Values estimated by a neural network for materials that may not exist (not simulated directly)

Compound & Symmetry & Case & Theory & Remark & Result \\
\hline
ordered DyGa3Te0.5S5.5 (0001) surface & P3m1 & - & ML-DFT-r2SCAN & - & E_surf 0.08 J m⁻² \\
Zn4P6N12O & I-43m & N_i & ML-r2SCAN with HSE06 band edges & further charges may be stable & trap level E_t − E_v (+/0) 1.50 eV \\